Surrogate-model predictions for possibly hypothetical materials (not first-principles results):

Q: What does ML-r2SCAN give for SiAs₂O₅ in Cmc2₁, orthorhombic?
A: The max. piezo charge constant d (shear mode) is 18.6 pC/N.

Q: What does ML-r2SCAN+rVV10 and r2SCAN give for CaSb₂F₁₂ in C2, monoclinic?
A: The max. piezo charge constant d (shear mode) is 12.4 pC/N.

Task: estimate the ML-r2SCAN+U and HSE06 result for ZnMnFe₄O₈ (zinc manganese iron oxide) in F4̄3m, cubic.
Answer: max. piezo charge constant d (shear mode) 0.73 pC/N

Task: estimate the ML-r2SCAN result for Sr(ClO₃)₂ in Fdd2, orthorhombic.
Answer: max. piezo charge constant d (shear mode) 8.5 pC/N

Q: What does ML-r2SCAN give for Be₃₁CoO₃₂ (beryllium cobalt oxide) in Fmm2, orthorhombic?
A: The max. piezo charge constant d (shear mode) is 0.285 pC/N.

Task: estimate the ML-r2SCAN result for SbPa3(PO4)6 in R3.
Answer: max. piezo charge constant d (shear mode) 13.3 pC/N

Task: estimate the ML-r2SCAN result for Mg₂LaNbO₆ (magnesium lanthanum niobium oxide) in R3, rhombohedral.
Answer: max. piezo charge constant d (shear mode) 17.1 pC/N

Task: estimate the ML-r2SCAN+rVV10 and r2SCAN result for Ag₂ZnSiSe₄ in I4̄2m, tetragonal.
Answer: max. piezo charge constant d (shear mode) 8.0 pC/N

Q: What does ML-r2SCAN give for YAs₃O₉ in Cc, monoclinic?
A: The max. piezo charge constant d (shear mode) is 8.7 pC/N.

Task: estimate the ML-r2SCAN+rVV10 and r2SCAN result for Fr₃BiO₃ (francium bismuth oxide) in P2₁3, cubic.
Answer: max. piezo charge constant d (shear mode) 8.4 pC/N

Q: What does ML-r2SCAN give for SrGe₇P₁₀ in P1, triclinic?
A: The max. piezo charge constant d (shear mode) is 24.4 pC/N.

Task: estimate the ML-r2SCAN+rVV10 and r2SCAN result for Al₄SnSb₂Se in I4̄2m, tetragonal.
Answer: max. piezo charge constant d (shear mode) 4.5 pC/N